Estimates from a network trained on simulations for real and hypothetical materials (not calculations):

[ML-r2SCAN+rVV10] La3Sc3CoCu5 in R3m: B0 = 65 GPa
[ML-HSE06 + SOC] CdxMg1−xSe (x = 0.75)/HgxMg1−xSe (x = 0.625) interface, (001) orientation, at the in-plane lattice constant of InP (remark: this method failed a lab check): conduction band offset Ec(Hg0.625Mg0.375Se) − Ec(Cd0.75Mg0.25Se) = -0.63 eV
[ML-r2SCAN+rVV10] cubic Te5Pt5Br4Cl6 in F-43m, no. 216: ΔHf = -0.61 eV atom⁻¹
[ML-hybrid DFT (HSE06)] tetragonal AlGaSrS4 in P4/nbm, no. 125: predicted E_gap = 3.76 eV
[ML-r2SCAN with HSE06 band edges] Y2CdS4 in Pnma, interstitial S, in the growth that favours it most (remark: further charges may be stable): formation energy for EF in the middle of the band gap = 0.87 eV
[ML-DFT (r2SCAN)] RuGa in contact with O-terminated diamond(111): specific interfacial energy = -2.84 J/m^2
[ML-r2SCAN with HSE06 band edges] monoclinic TiSrSiO5 in C2/c, no. 15, Ti-on-Si antisite, at the chemical potential limit most favorable to the defect (remark: further charges may be stable): formation energy for EF in the middle of the band gap = 0.54 eV
[ML-DFT (r2SCAN)] Li3Ca2Mn5F18 in P1: hole effective mass mh* = 21.6 m_0
[ML-r2SCAN+rVV10] triclinic In5VAsSe10 in P-1, no. 2: conduction-band effective mass = 1.06 m_0
[ML-r2SCAN+rVV10] rhombohedral InTlK2Cl6 in R3, no. 146: hole effective mass mh* = 1.71 m_0
[ML-DFT (r2SCAN)] orthorhombic Mg3SrO4 in Pmmm, no. 47, temp. 300 K: lattice thermal conductivity without isotope scattering = 4.4 W/mK
[ML-RPBE] orthorhombic Ga5Pd6Nb (010) in Cmmm, no. 65: E_ads(S) from RPBE = -0.67 eV